Provenance: each value below was estimated by a machine-learned model emulating the named method, and none was calculated or measured. Some random noise has been added.

What does ML-estimated HSE06 give for the neutral binding energy (referenced to the two isolated neutral defects, positive if pairing is favoured) of the Na_Si substitutional defect immediately neighbouring one Pd atom in place of a host Ge atom in SiGe? about 1.9 eV.
We report the ML-estimated r2SCAN relaxed work of adhesion for Sr-ended SrHfO3(101) (orthorhombic perovskite structure) coated with Rh(111), with 0.33 ML of B at the boundary (remark: not checked against measurements) as about 2.53 J/m2.
Note on TiN(001) on Ru-ended caesium chloride-type RuSi(111) with an amount of Cr equivalent to 1/3 ML where the two meet (remark: not checked against measurements): relaxed film-substrate work of separation with ML-estimated r2SCAN is 2.8 J/m².
For silicon with one S atom in place of a host Si atom sitting right next to a substitutional Mn atom, ML-estimated HSE06 gives the pair binding energy (energy of the isolated neutral defects minus that of the neutral pair) as 2.3 eV.
The ML-estimated HSE06 number for the pair binding energy of SiGe (F-43m) containing the N interstitial and the Cr_i defect as nearest neighbours (remark: all defects neutral) is 2.1 eV.
Entry for the nearest-neighbour pair of a single Si atom replacing W and one H atom in an interstitial position in bulk 2H-WSe2: ML-estimated HSE06 pair binding energy (neutral charge states, negative if unbound) = 1.1 eV.
For the binding energy (drop in energy from two distant neutral defects to one neutral pair) for Li at a site normally held by Ge immediately neighbouring the Zn-on-Ge substitution in SiGe, ordered as zinc blende (the real alloy is random), the ML-estimated HSE06 value is about 0.7 eV.
